## Ca2Ni2Mg [Immm]
ML-r²SCAN results
imaginary part of the interband dielectric function at 5 eV: 2.5